Rough figures, taken from calculations and perturbed at random.

The shift of the band offsets (AlAs less GaAs) that approximate r²SCAN assigns to Al- or Ga-site B at the AlAs-on-GaAs(001) interface (incorporated dose: 1.56x10^14 at/cm2) is 0.00 eV.
As for N in place of As at the interface of In0.25Ga0.75As on GaAs(001) (1.56×10¹⁴ per cm²), the shift of the band offsets (In0.25Ga0.75As less GaAs) with approximate r²SCAN comes out at 0.0 eV.
We report the approximate HSE shift of the band offsets (GaP less Si) for substitutional Pb on the Si site at the GaP/Si(001) interface (incorporated dose: 1.69x10^14 at/cm2) as about 0.12 eV.
Note on C in place of Ge or Si at the interface of Ge on Si(110) (0.8×10¹⁴ per cm²): shift of the band offsets (Ge less Si) with approximate r²SCAN is about -0.03 eV.
The shift of the band offsets (Si0.5Ge0.5 less Ge) obtained with approximate r²SCAN for Pb in place of Ge or Si at the interface of Si0.5Ge0.5 on Ge(001) (1.55×10¹⁴ per cm²) (remark: the alloy is an ordered stand-in) is 0.0 eV.
We report the approximate HSE shift of the band offsets (In0.25Ga0.75N less GaN) for Ga- or In-site Al at the In0.25Ga0.75N-on-GaN(0001) interface (incorporated dose: 2.85x10^14 at/cm2) as about 0.1 eV.
Based on approximate r²SCAN, the shift of the band offsets (In0.5Al0.5As less InP) for As- or P-site Sb at the In0.5Al0.5As-on-InP(001) interface (incorporated dose: 1.43x10^14 at/cm2) is estimated at 0.00 eV.
Estimated shift of the band offsets (GaP less Si) for substitutional Pb on the Si site at the GaP/Si(001) interface (incorporated dose: 1.69x10^14 at/cm2) (approximate HSE): about 0.11 eV.
In this work, the shift of the band offsets (In0.25Ga0.75N less GaN) for As in place of N at the interface of In0.25Ga0.75N on GaN(0001) (0.71×10¹⁴ per cm²) at the approximate r²SCAN level is about -0.03 eV.
As for substitutional C on the Ge site at the GaAs/Ge(110) interface (incorporated dose: 1.46x10^14 at/cm2), the shift of the band offsets (GaAs less Ge) with approximate r²SCAN comes out at about 0.04 eV.
Q: What is the approximate r²SCAN shift of the band offsets (GaAs less Ge) for substitutional Si on the Ge site at the GaAs/Ge(001) interface (incorporated dose: 0.78x10^14 at/cm2)? A: -0.01 eV.
Question: For P in place of N at the interface of Al0.25Ga0.75N on GaN(0001) (0.71×10¹⁴ per cm²), what is the shift of the band offsets (Al0.25Ga0.75N less GaN) in approximate r²SCAN? Answer: 0.0 eV.
What does approximate r²SCAN give for the shift of the band offsets (InAs less GaSb) of scandium occupying the gallium site at the boundary between the InAs layer and the underlying GaSb(001) (incorporated dose: 1.33x10^14 at/cm2)? -0.02 eV.
Our approximate HSE estimate of the shift of the band offsets (In0.5Ga0.5P less GaAs) for B in place of Ga or In at the interface of In0.5Ga0.5P on GaAs(001) (1.56×10¹⁴ per cm²) is about 0.0 eV.
